formula & theory & remark & interfacial work of separation [J m-2] \\
\hline
bcc sodium(110)/tetragonal zinc tin arsenide (110) interface & ML-r2SCAN+rVV10 & this method failed a lab check & 1.1 \\